Predictions of a model fitted to DFT for materials that may not exist (not simulated directly):

When scandium trialuminide (111)/nickel monosilicide (210) is calculated with ML-r2SCAN+rVV10 (remark: this method failed a lab check), the work of separation (WoS) is 2.6 J m⁻². We ran ML-r2SCAN+rVV10 on zinc(0001)/dititanium nitride (110) (remark: this method failed a lab check) and found that its work of separation (WoS) is 2.9 J m⁻².